Machine-learning estimates, not calculations

| formula | functional | remark | result |
|---|---|---|---|
| C40-structured VSi2 (11−21) with an Os (0001) overlayer | surrogate r2SCAN+rVV10 | this method has passed no lab check, and failed one on pairs that react | work of interfacial separation per unit area 4.73 J/m2 |
| P-3m1 SrMg2N2(0001) on Pnnm RuAs2(001) | surrogate r2SCAN+rVV10 | - | interface separation energy 1.5 J/m2 |
| In (001)/TlCl (100) junction | surrogate r2SCAN+rVV10 | this method failed a lab check: work of separation | interface separation energy 0.32 J/m2 |
| HoHg (111)/Ru2B3 (10-11) junction | surrogate r2SCAN+rVV10 | - | interface separation energy 3.38 J/m2 |
| Cd (0001)/ZnRh2O4 (111) junction | surrogate r2SCAN+rVV10 | this method failed a lab check: work of separation | interface separation energy 1.86 J/m2 |
| Cu2HgSiTe4 (001)/KH (100) junction | surrogate r2SCAN+rVV10 | - | interface separation energy 0.56 J/m2 |
| R-3 La4Ti3O12(0001) on P-3m1 Tm2O2S(0001) | surrogate r2SCAN+rVV10 | - | interface separation energy 1.1 J/m2 |
| NaTmS2 (10-14)/AlInP2 (001) [zincblende (100)] junction | surrogate r2SCAN+rVV10 | - | interface separation energy 0.88 J/m2 |
| hexagonal NbN (10-10)/MgTa2O6 (100) junction | surrogate r2SCAN+rVV10 | this method failed a lab check: work of separation | interface separation energy 0.59 J/m2 |
| Pt2Si3 (10-10)/CuTe (001) junction | surrogate r2SCAN+rVV10 | - | interface separation energy 0.49 J/m2 |
| Pnnm In4Se3(010) on Fm-3m KCl(100) | surrogate r2SCAN+rVV10 | - | interface separation energy 0.14 J/m2 |
| Pm-3m HoHg(110) on Cmc21 Bi2GeO5(100) | surrogate r2SCAN+rVV10 | this method failed a lab check: work of separation | interface separation energy 2.66 J/m2 |
| Fm-3m YH2(110) on P-3m1 PtTe2(0001) | surrogate r2SCAN+rVV10 | - | interface separation energy 1.29 J/m2 |
| NbIr (101)/TlAgTe (001) junction | surrogate r2SCAN+rVV10 | this method failed a lab check: work of separation | interface separation energy 1.87 J/m2 |
| RhSi (110)/Cu15Si4 (110) junction | surrogate r2SCAN+rVV10 | - | interface separation energy 3.07 J/m2 |
| Rh (100)/In (001) junction | surrogate r2SCAN+rVV10 | - | interface separation energy 3.33 J/m2 |
| ThN (111)/Hf2Te (001) junction | surrogate r2SCAN+rVV10 | - | interface separation energy 1.97 J/m2 |
| Fe (110)/AgGaS2 (101) junction | surrogate r2SCAN+rVV10 | this method failed a lab check: work of separation | interface separation energy 2.21 J/m2 |
| YAlO3 (100)/Gd2O3 (110) junction | surrogate r2SCAN+rVV10 | - | interface separation energy 1.95 J/m2 |
| ZnSe (110)/Rb2TeCl6 (110) junction | surrogate r2SCAN+rVV10 | - | interface separation energy 0.35 J/m2 |
| Fm-3m CeO2(111) on P-3m1 Er2O2Se(0001) | surrogate r2SCAN+rVV10 | - | interface separation energy 2.13 J/m2 |
| Cu2ZnSnS4 (100)/NiSi3P4 (100) junction | surrogate r2SCAN+rVV10 | - | interface separation energy 2.33 J/m2 |
| ScAs (100)/InGaSb2 (001) [zincblende (100)] junction | surrogate r2SCAN+rVV10 | this method failed a lab check: work of separation | interface separation energy 0.72 J/m2 |
| TiO2 (100) (rutile type) with an Al3Sc (111) overlayer | surrogate r2SCAN+rVV10 | this method failed a lab check: a work of adhesion's change between two substrates | work of interfacial separation per unit area 1.19 J/m2 |
| NiTe2 (0001)/YAlO3 (110) junction | surrogate r2SCAN+rVV10 | this method failed a lab check: work of separation | interface separation energy 0.42 J/m2 |
| Pm-3m LiTl(110) on Pm-3m LaCd(100) | surrogate r2SCAN+rVV10 | - | interface separation energy 1.48 J/m2 |
| YScO3 (100)/CdF2 (110) junction | surrogate r2SCAN+rVV10 | - | interface separation energy 1.69 J/m2 |
| Re (0001)/TlBiTe2 (0001) junction | surrogate r2SCAN+rVV10 | this method failed a lab check: work of separation | interface separation energy 0.77 J/m2 |
| ThNi2 (0001)/hexagonal C (0001) junction | surrogate r2SCAN+rVV10 | - | interface separation energy 0.98 J/m2 |
| Fm-3m SrO(100) on I4/mmm BaO2(110) | surrogate r2SCAN+rVV10 | - | interface separation energy 0.56 J/m2 |
| LaInO3 (110)/InF3 (01-12) junction | surrogate r2SCAN+rVV10 | - | interface separation energy 1.69 J/m2 |
| ZrS (001)/SiO2 (110) (I-42d) junction | surrogate r2SCAN+rVV10 | this method failed a lab check: work of separation | interface separation energy 1.26 J/m2 |